# Neural-network predictions for materials that may not exist (not first-principles results)

ML-DFT (r2SCAN) run on Lu5Se2 (space group C2/c), (110) surface finished: workfunction = 3.11 eV
ML-r²SCAN+rVV10 run on Na(110) on N-ended Ta2N(11−21) (ε-Fe2N structure) (remark: this method failed a lab check) finished: W_sep = 1.12 J m⁻²
ML-r²SCAN+rVV10 with HSE06 band edges run on Ir(111) on an AlF3(10−10) substrate finished: electron barrier height = 3.09 eV
ML-r²SCAN+rVV10 run on Gd3O2Br5 (space group Pnma, No. 62) finished: K0 = 37.5 GPa
ML-DFT (r2SCAN) run on Sc3AgO(110) surface (space group Pm-3m, No. 221) finished: surface formation energy = 1.62 J m⁻²
ML-DFT (r2SCAN) run on Y2Mg3Zr2Ir4Pt2 (space group P1, No. 1) finished: unscreened plasma frequency = 2.85 eV
ML-r²SCAN+rVV10 run on Ra5Ca5Nb8O30 (space group C2/m, No. 12) finished: modulus of rigidity = 64 GPa
ML-r²SCAN+rVV10 run on Ga3Ni3BiSb2S17 (space group P-1, No. 2) (remark: without LO-TO splitting) finished: ω_max(Γ) = 438 cm-1
ML-hybrid DFT (HSE06) run on Li4Lu3As3C2N4 (space group Pnnm, No. 58) finished: clamped-ion dielectric permittivity ε(∞) = 6.32
ML-DFT (r2SCAN) run on Sr3Pd2Pt7 (space group R-3m, No. 166) finished: modulus of rigidity = 59 GPa
ML-r²SCAN with HSE06 band edges run on CuAlO2 (space group R-3m), interstitial O, in the growth that favours it most (remark: further charges may be stable) finished: formation energy with the Fermi level at midgap = 2.01 eV
ML-DFT (r2SCAN) run on YZnAg (space group P-62m, No. 189) finished: modulus of rigidity = 26.8 GPa